Estimated by a model fitted to DFT

{"formula": "m-hafnium oxide", "case": "As_Hf–Y_Hf pair", "xc": "surrogate DFT-HSE06", "complex binding energy (energy cost of separating the pair) for neutral pair from neutral constituents [eV]": 3.54}
{"formula": "4H-silicon carbide", "sg": "P6₃mc, no. 186", "case": "K_Si–Feᵢ pair", "xc": "surrogate DFT-HSE06", "complex binding energy (energy cost of separating the pair) for neutral pair from neutral constituents [eV]": 3.13}